Estimates for ideal, clean interfaces

hexagonal PtSn(10-10) grown on tetragonal Cr5B3(001) was studied in ML-r2SCAN+rVV10, where its interfacial work of separation equals 3.2 J/m².